- glassy Ir₅₃Al₁₅Si₂₃B₉: ML-r²SCAN (remark: a learned potential made the glass) density 12.62 g/cm³
- Ga₅Ge₁₇Te₄Se₇₄ glass: ML-r2SCAN+rVV10 (remark: a learned potential made the glass) density 4.31 g/cm³